Estimates for ideal, clean interfaces

ML-r²SCAN+rVV10 gives a film of RbErO2(10-14) on ε-GaSe(0001) an ideal work of separation (W_sep) of 0.39 J/m2.

ML-r²SCAN+rVV10 gives a film of PtAl(100) on KF(100) (remark: this method failed a lab check: work of separation) an ideal work of separation (W_sep) of 0.56 J/m2.

ML-r²SCAN+rVV10 predicts that a film of RbO(001) on BaSnF6(01-12) has an ideal work of separation (W_sep) of 0.44 J/m2.

ML-r²SCAN+rVV10 gives a film of WB(001) on ZnO(10-10) (remark: this method failed a lab check: work of separation) an ideal work of separation (W_sep) of 1.8 J/m2.

ML-r²SCAN+rVV10 predicts that P-3m1 Ta2C(01-11) on Fm-3m Ir2P(100) has an ideal work of separation (W_sep) of 5.88 J/m2.

ML-r²SCAN+rVV10 gives a film of Li2O(111) on GaSb(111)B an ideal work of separation (W_sep) of 0.56 J/m2.

ML-r²SCAN+rVV10 gives a film of ferroelectric orthorhombic HfO2(100) on RuGe(100) an ideal work of separation (W_sep) of 1.41 J/m2.

ML-r²SCAN+rVV10 gives a film of ScSb(100) on Y3Ge4(001) an ideal work of separation (W_sep) of 1.17 J/m2.

ML-r²SCAN+rVV10 gives a film of Hf2Si(001) on Mg2Ge(110) (remark: this method failed a lab check: work of separation) an ideal work of separation (W_sep) of 2.37 J/m2.

ML-r²SCAN+rVV10 predicts that P4/mmm TlAlF4(001) on Cmcm Ca3VN3(100) has an ideal work of separation (W_sep) of 0.78 J/m2.

ML-r²SCAN+rVV10 predicts that a film of Zr5Si3(0001) on CoB(001) has an ideal work of separation (W_sep) of 4.07 J/m2.

ML-r²SCAN+rVV10 gives a film of PtCoO2(0001) on Gd2BiO2(101) an ideal work of separation (W_sep) of 3.76 J/m2.

ML-r²SCAN+rVV10 predicts that Pnma MoGe2(001) on I4/mcm V5Si3(100) has an ideal work of separation (W_sep) of 4.2 J/m2.

ML-r²SCAN+rVV10 predicts that a film of Sc2Se3(001) on RbI(110) has an ideal work of separation (W_sep) of 0.5 J/m2.

ML-r²SCAN+rVV10 predicts that a film of ScRh3(110) on TmTl(110) has an ideal work of separation (W_sep) of 4.01 J/m2.

ML-r²SCAN+rVV10 predicts that a film of TlAsS2(001) on Ba2TiO4(001) has an ideal work of separation (W_sep) of 0.57 J/m2.

ML-r²SCAN+rVV10 gives a film of NiGe(001) on KF(100) (remark: this method failed a lab check: work of separation) an ideal work of separation (W_sep) of 0.35 J/m2.

ML-r²SCAN+rVV10 predicts that a film of Al(110) on AlB2(10-12) has an ideal work of separation (W_sep) of 1.9 J/m2.

ML-r²SCAN+rVV10 predicts that a film of RbAlF4(001) on ferroelectric orthorhombic HfO2(100) has an ideal work of separation (W_sep) of 0.17 J/m2.

ML-r²SCAN+rVV10 predicts that a film of HoTl(110) on ScPdSb(110) (remark: this method failed a lab check: work of separation) has an ideal work of separation (W_sep) of 2.1 J/m2.

ML-r²SCAN+rVV10 gives a film of TiAl3(112) on HoTl(110) an ideal work of separation (W_sep) of 2.2 J/m2.

ML-r²SCAN+rVV10 gives the interface between Pd(001) and TiSi-terminated Mn5Si3-structured Ti5Si3(0001) (remark: this method has passed no lab check, and failed one on pairs that react) a separation work of 4.39 J/m2.

ML-r²SCAN+rVV10 predicts that a film of Ba3SnO(100) on Y2C3(100) has an ideal work of separation (W_sep) of 1.43 J/m2.

ML-r²SCAN+rVV10 gives I-42d ZnSiAs2(110) on Fm-3m Na2O(110) an ideal work of separation (W_sep) of 1.65 J/m2.